Surrogate-model predictions

According to estimated hybrid DFT (HSE06), an Ag–Te defect pair (Ag_Hf–Te_O) in monoclinic HfO2 (space group P21/c, no. 14) (remark: shallow levels aren't counted) has a (7+/5+) defect level above the top of the valence band of 0.04 eV.